Surrogate-model predictions

ML-predicted HSE06 gives Si substituting for Al neighboring As substituting for Al in α-Al2O3 a binding energy (positive if they attract) (As_Al(+1) + Si_Al(+1) → As_Al–Si_Al(+2)) of -0.27 eV. surrogate HSE06 predicts that interstitial N neighboring interstitial Mn in Si has a binding energy (positive if they attract) (between neutral defects) of 2.47 eV. estimated HSE06 gives W on Hf's site next to interstitial Mn in HfO2 [Pca21] a binding energy (positive if they attract) (W_Hf(-4) + Mn_i(-1) → W_Hf–Mn_i(-5)) of 0.63 eV.